Calculated results with some random noise added

Q: What does approximate HSE06 give for a vacancy–titanium defect pair (V_Hf–Ti_Hf) in baddeleyite-type hafnium(IV) oxide (remark: Ti_Hf–v_Hf(-4) may not be converged; Ti_Hf–v_Hf can rearrange into a lower defect; v_Hf(-4) may not be converged)?
A: The binding energy (positive if they attract) (Ti_Hf(0) + v_Hf(-4) → Ti_Hf–v_Hf(-4)) is 0.74 eV.